Surrogate-model predictions

surrogate HSE predicts that Ge on Ga's site next to interstitial F in β-Ga2O3 (space group C2/m) has a pair binding energy (Fermi level in the middle of the gap, isolated defects minus complex) of 0.49 eV.
ML-predicted HSE gives a K interstitial defect paired with a Li interstitial defect in germanium-I a pair binding energy (Fermi level at the conduction band minimum, isolated defects minus complex) of -0.16 eV.
ML-HSE predicts that F on Te's site next to Zr on Zn's site in ZnTe (space group F-43m) has a pair binding energy (Fermi level at the valence band maximum, isolated defects minus complex) of -0.26 eV.
surrogate HSE gives an Al-on-Zr substitution paired with a Si-on-O substitution in baddeleyite (zirconium dioxide) a pair binding energy (Al(Zr) (q = -1) + Si(O) (q = +6) -> (Al(Zr)–Si(O)) (q = +5), isolated defects minus complex) of 3.14 eV.
surrogate HSE gives a F interstitial defect paired with a N interstitial defect in m-hafnia a pair binding energy (neutral pair from neutral constituents, isolated defects minus complex) of 2.26 eV.
ML-estimated HSE predicts that a Na-on-In substitution paired with a Mn interstitial defect in bixbyite indium(III) oxide has a pair binding energy (Na(In) (q = -1) + Mn(i) (q = +3) -> (Na(In)–Mn(i)) (q = +2), isolated defects minus complex) of 3.53 eV.
estimated HSE gives a C-on-As substitution paired with a Mg-on-Ga substitution in zinc-blende gallium arsenide (space group F-43m, #216) a pair binding energy (Fermi level in the middle of the gap, isolated defects minus complex) of -0.15 eV.
surrogate HSE predicts that P on Ga's site next to a vacancy of Zn in InGaZnO4 (space group P2/m) (an ordered alloy) has a pair binding energy (P(Ga) (q = +2) + V(Zn) (q = -2) -> (P(Ga)–V(Zn)) (q = 0), isolated defects minus complex) of 1.7 eV.
surrogate HSE predicts that a Cl-on-Si substitution paired with a P-on-C substitution in 4H-silicon carbide (space group P6_3mc, #186) has a pair binding energy (Cl(Si) (q = +1) + P(C) (q = +1) -> (Cl(Si)–P(C)) (q = +2), isolated defects minus complex) of 0.51 eV.
estimated HSE gives an In-on-Al substitution paired with a Cu interstitial defect in sapphire (aluminum oxide) (remark: shallow levels aren't counted) a (+1/+2) level relative to the valence band maximum of 2.71 eV.
ML-estimated HSE gives S on P's site next to interstitial Cu in zinc-blende InP (space group F-43m) a pair binding energy (neutral pair from neutral constituents, isolated defects minus complex) of -0.28 eV.
ML-estimated HSE gives a Li-on-Al substitution paired with a Te-on-N substitution in wurtzite aluminum nitride (space group P6_3mc, #186) (remark: shallow levels aren't counted) a (+1/+2) level relative to the valence band maximum of 1.24 eV.
estimated HSE gives Au on Si's site next to interstitial Co in diamond cubic Si (space group Fd-3m) (remark: shallow levels aren't counted) a (0/+1) level relative to the valence band maximum of 0.3 eV.
estimated HSE gives a substitutional P atom paired with a H interstitial defect in cubic diamond (carbon) (remark: shallow levels aren't counted) a (+1/+2) level's depth below the conduction band minimum of 4.77 eV.
ML-estimated HSE gives a B-on-Be substitution paired with a Mo-on-Be substitution in wurtzite beryllium oxide (remark: shallow levels aren't counted) a (-3/-1) level relative to the valence band maximum of 8.19 eV.
ML-HSE gives a Nb-on-Ti substitution paired with a P-on-O substitution in rutile (titanium dioxide) a pair binding energy (Nb(Ti) (q = +1) + P(O) (q = +5) -> (Nb(Ti)–P(O)) (q = +6), isolated defects minus complex) of -0.04 eV.
surrogate r²SCAN gives Se migration by the interstitial mechanism in BAs (space group F-43m) (zinc-blende, charge 0) a migration barrier of 1.45 eV.
ML-HSE gives Zr on Sn's site next to interstitial N in rutile SnO2 (space group P42/mnm) (remark: shallow levels aren't counted) a (+1/+2) level relative to the valence band maximum of 1.27 eV.
ML-estimated HSE predicts that a Mg-on-La substitution paired with a Ni-on-La substitution in rhombohedral LAO (space group R-3c, #167) has a pair binding energy (Mg(La) (q = 0) + Ni(La) (q = +1) -> (Mg(La)–Ni(La)) (q = +1), isolated defects minus complex) of 0.65 eV.
ML-predicted HSE predicts that Sb hopping between interstitial positions in zinc-blende ZnSe (net charge 0) has a migration barrier of 0.66 eV.
ML-HSE gives Sc on the O site paired with a missing Sc atom in C-type scandia (remark: shallow levels aren't counted) a (0/+2) level relative to the valence band maximum of 2.61 eV.
estimated HSE gives Be on Mo's site next to interstitial Fe in 2H-MoS2 (space group P63/mmc) a pair binding energy (Be(Mo) (q = -3) + Fe(i) (q = +1) -> (Be(Mo)–Fe(i)) (q = -2), isolated defects minus complex) of 2.17 eV.
estimated r²SCAN gives vacancy-assisted diffusion of substitutional B on Mo sites in bcc molybdenum a migration barrier of 1.4 eV.
ML-estimated HSE gives N migration by the vacancy mechanism in CdTe (space group F-43m) (zinc-blende, on Te's site, paired with a vacancy of Te, charge -1) a migration barrier of 1.93 eV.